# Values estimated by a neural network for known or invented materials

Calculations on MoNi4 on ZnSe(001) with ML-r2SCAN meta-GGA yield a γ_int of 1.41 J/m².
With ML-HSE06+SOC, we obtain for In0.0625Al0.9375As/Hg0.375Zn0.625S on Zn0.8125Mg0.1875Se(110) (remark: this method failed a lab check) a band offset CBM(Hg₀.₃₇₅Zn₀.₆₂₅S) − CBM(In₀.₀₆₂₅Al₀.₉₃₇₅As) of -0.92 eV.
With ML-DD-r²SCANH with spin-orbit coupling, we obtain for C14H10O2N2Cl2 (P-1) a predicted band gap E_g of 4.57 eV.
With ML-r2SCAN meta-GGA, we obtain for the (10-14) surface plane of La₂CuAlGeSi (P6₃mc, #186) a surface energy per unit area of 1.11 J/m².
With ML-r²SCAN+rVV10, we obtain for F-43m ZnSe(110) on Fm-3m CaF2(110), fit 2 (remark: this method failed a lab check) a work of separation of 0.56 J/m².
With ML-r2SCAN meta-GGA, we obtain for a neutral N vacancy in Ga2N (I4/mcm) (N-rich) an energy of formation of 0.90 eV.
With ML-r²SCAN+rVV10, we obtain for C₁₀H₈CdN₂O₂S₂ (P2₁/c, #14) a shear modulus G of 7.2 GPa.
Calculations on the β-AlIn₀.₂₅Ga₀.₇₅O₃/β-Al₀.₇₅In₀.₅Ga₀.₇₅O₃ heterojunction, strained to β-Al₁.₂₅In₀.₂₅Ga₀.₅O₃ (−201) with an ML model of a dielectric-dependent hybrid+SOC (remark: this method failed a lab check) yield a band offset VBM(β-AlIn₀.₂₅Ga₀.₇₅O₃) − VBM(β-Al₀.₇₅In₀.₅Ga₀.₇₅O₃) of -0.38 eV.
Calculations on amorphous Nb0.9Si0.1O2.45 on Si with ML-r²SCAN with hybrid band edges, after melting in r²SCAN (remark: this method failed a lab check) yield a band offset CBM(Nb₀.₉Si₀.₁O₂.₄₅) − CBM(Si) of 0.20 eV.
Calculations on silver(111) on pentatungsten trisilicide (101) (W5Si3 type) with ML-r²SCAN+rVV10 (remark: this method failed a lab check) yield a work of separation of 2.50 J/m².
With ML-r²SCAN+rVV10, we obtain for In₂SrNpCl₈ (P2/m, #10) an average electron effective mass of 20.1 m0.
Calculations on S on the Li site in Li₂Zn₃S₄ (P-42m, #111) (growth conditions most conducive to defect formation) with ML-r²SCAN+rVV10 with HSE06 band edges (remark: further charges may be stable) yield a formation energy ΔE_f with the Fermi level at the center of the bandgap of 2.02 eV.
With ML-DD-RSH-CAM, we obtain for a Zr-on-Sc substitution in SrSc₂S₄ (Pnma, #62) (remark: further charges may be stable) a (+1/0) defect level above the top of the valence band of 2.44 eV.
With ML-r²SCAN+rVV10, we obtain for strontium chloride (111) [Fm-3m] on top of silver molybdate (111) [Fd-3m] (remark: this method failed a lab check) a work of separation of 0.65 J/m².
Calculations on a VTc(100) [Pm-3m]/Te₂SO₇(010) [Pmn2₁] stack with ML-r²SCAN+rVV10 with HSE06 band edges (remark: this method failed a lab check) yield an E_c − E_F at the interface of 2.05 eV.
With ML-r2SCAN meta-GGA, we obtain for the (10-2) surface plane of VZrMn₄Os₆B₆ (Pm, #6) a surface energy per unit area of 2.91 J/m².
Calculations on the silicon(001)–PtTe interface with ML-r²SCAN with HSE06 band edges (remark: this method failed a lab check) yield an E_c − E_F at the interface of 0.66 eV.
With ML-r²SCAN and HSE06, we obtain for Pa₂HfO₇ (R-3m, #166) a static relative permittivity of 29.2.
With ML-r2SCAN meta-GGA, we obtain for Al with W in solid solution (800 K) a grain boundary segregation free energy of -0.35 eV.
With ML-r²SCAN+rVV10, quasi-harmonic to first order, we obtain for Sc6CoTe2Se8 (I4132) a mean linear thermal expansion coefficient at 300 K from r2SCAN of 12.4 ppm/°C.
Calculations on non-crystalline 53.8Al₂O₃-36.9MgO-9.2ZrO₂ (mol%) with ML-r²SCAN with HSE06's shift (remark: a learned potential made the glass; this method failed a lab check) yield a predicted Tauc gap of 5.53 eV.
Calculations on the beryllium telluride (001)–TaPt₂ interface with ML-r²SCAN with HSE06 band edges (remark: this method failed a lab check) yield an E_c − E_F at the interface of 2.07 eV.
Calculations on one rhodium and one nickel atom with their lattice sites swapped in Fe₂NiRh (Pbam, #55) (charge: 0) with ML-r2SCAN meta-GGA yield a site-exchange energy for two neighboring atoms of 0.04 eV.
Calculations on amorphous Al69Co25Mg6 oxide with ML-r²SCAN+rVV10 (remark: a learned potential made the glass) yield a density of 3.65 g/cm³.